Task: estimate the ML-HSE06 result for a Cl substitutional on O in silver gallium oxide (R-3m, no. 166) (remark: further charges may be stable).
Answer: acceptor ionization energy (0/−) 2.4 eV

Task: estimate the ML-HSE06 result for RbAc(CO3)2 (P-1).
Answer: optical dielectric constant 2.6

Q: What does ML-r2SCAN give for ScCuSb2 (P4/nmm, no. 129)?
A: The intrinsic resistivity at 300 K is 24 μΩ·cm.

Task: estimate the ML-r2SCAN+rVV10 result for Cs2KSbBr6 (P-3m1, no. 164).
Answer: effective mass of electrons 0.7 mₑ